Task: estimate the ML-DFT-r2SCAN result for GaTlNiO4 [Imma].
Answer: bulk modulus 168 GPa

Task: estimate the ML-r²SCAN on a learned potential's paths result for V_Te migration in Pd2NiTe2 [P21/m] (path: the easiest).
Answer: migration barrier 1.09 eV

Q: What does ML-DFT-r2SCAN give for Cs2IF5 [P21/m]?
A: The bulk modulus is 16.4 GPa.

Q: What does ML-r²SCAN with HSE06 band edges give for Pb on Sn's site in PbSnGeSe3 [P3m1] (in the growth that favours it most) (remark: further charges may be stable)?
A: The formation energy with Fermi level in mid gap is -0.04 eV.